formula & symmetry & method & net magnetic moment [μB per atom] \\
\hline
strontium orthostannate (Sr$_2$SnO$_4$) & P4$_2$/ncm, #138 & ML-r2SCAN+rVV10 & 0.000 \\